Estimates, from a fitted model

ML-estimated dielectric constant
SrCS₃: 9.6
Al2Mn2O7: 12.0
NdGaSe₃: 16.6
PbSn0.71Ti0.29O3: 293
orthorhombic GdLu₂BiO₆ (Pnma): 27.8
CoRu2O4: 12.7
MgH₂WO₅: 6.9
MnCoBi₂O₆: 28.8
SrZrGe₃S₉: 12.2
Sr2Ni(ClS)2 (I4/mmm): 10.6
InSb₀.₈₅P₀.₁₅: 16.8
Ag₂Si₃Cr₃O₁₆: 8.1
BeAlSiS₄(SH): 7.1
tetragonal BaTi₂CdO₆ (P4mm): 330
Ag₂MnO₃: 13.4
SrTi₂Zn₂O₇: 66
LuV4HO12: 10.9
Sr₂TbSbO₆: 16.4
CaGe2(NdO4)2: 13.9
Li₄Be₃O₅: 8.0
Ca₀.₂₈Sr₀.₇₂MnO₃: 40.0
Ca₂MgTeO₆: 13.1
BaMgV₂O₇: 10.2
Ba₂Sr(ClO)₂: 13.0